# ML estimates for materials that may not exist

Formula	Space group	System	Functional	Result
AlRh	Pnma	(001) facet	ML-RPBE	RPBE Ead(CO) -1.03 eV
AuRbSnTe2Y	Pm	(110) facet	ML-RPBE	ΔE_C (RPBE) 4.12 eV
BeTmV	P4/nmm	(101) facet	ML-RPBE	ΔE_O (RPBE) -3.07 eV
CaIr9La2	R-3m	(01-12) facet	ML-RPBE	ΔE_O (RPBE) -0.73 eV
Bi2Pd8S	Immm	(010) facet	ML-RPBE	ΔE_O (RPBE) 1.77 eV
Co2NiSb6	P-31m	(10-12) facet	ML-r2SCAN	energy of hydrogen adsorption with the regularized-restored SCAN (r²SCAN) functional -0.05 eV
Bi24Pb3S4Se12ThW12	Cm	(001) facet	an ML model of the study of adsorption in HSE06 (starting from r²SCAN+rVV10's structures)	Ead of H using HSE06 0.02 eV
triclinic Al11Mn4	-	(120) facet	ML-RPBE	RPBE Ead(H2O) -0.47 eV